Machine-learning estimates, not calculations

ML-HSE06 run on hexagonal BN, first-neighbour pair formed by an extra Co atom between lattice sites and a single B atom replacing N (remark: shallow levels aren't counted) finished: thermodynamic charge transition level (0/-1) from the valence band = 4.09 eV
estimated HSE06 run on 4H-silicon carbide, defect pair of a substitutional vanadium impurity at the silicon site and a substitutional antimony impurity at the carbon site finished: binding energy (positive if they attract) (Sb_C(+1) + vanadium_Si(-1) → Sb_C–vanadium_Si(0)) = 1.27 eV
ML-predicted r2SCAN run on CdTe in F-43m, F(i) carrying total charge -1, zinc-blende finished: hopping barrier for long-range diffusion = 0.91 eV
surrogate HSE06 run on β-Si3N4, nearest-neighbour pair of the H_i defect and the Zr_Si substitutional defect finished: binding energy of the complex formed via Zr_Si(-1) + H_i(-1) → Zr_Si–H_i(-2) = 0.25 eV
surrogate HSE06 run on zinc-blende GaAs, Be on the Ga site paired with a Cl_As substitution finished: binding energy, neutral complex from neutral partners = 1.67 eV
ML-estimated HSE06 run on rhombohedral LaAlO3 in R-3c, complex of barium at an aluminum site and substitutional manganese on the aluminum sublattice finished: binding energy at E_F = the valence band's top = -0.41 eV
estimated r2SCAN run on YF3 in Pnma, interstitial cobalt diffusion, orthorhombic, charge +2 finished: energy barrier for diffusion (excluding formation) = 1.8 eV
ML-HSE06 run on LiTaO3 in R3c, interstitial In atom with charge +3, rhombohedral finished: migration barrier = 2.11 eV
ML-HSE06 run on silicon, O at an interstitial site paired with Fe at an interstitial site at nearest-neighbour distance finished: association energy for Fe_i(0) + O_i(0) → Fe_i–O_i(0) = 0.43 eV
surrogate HSE06 run on polar orthorhombic HfO2, complex of a Se_O substitution and W substituting for Hf (remark: shallow levels aren't counted) finished: +1/0 thermodynamic level below the CBM = 2.62 eV
ML-predicted HSE06 run on 2H-WSe2 in P63/mmc, Ga at a site normally held by Se next to the H_i defect finished: binding energy when E_F lies at the conduction band's bottom = 1.22 eV
ML-HSE06 run on quartz (SiO2) in P3221, vacancy of Si next to interstitial K finished: binding energy (positive if they attract) (v_Si(-1) + K_i(+1) → v_Si–K_i(0)) = 3.41 eV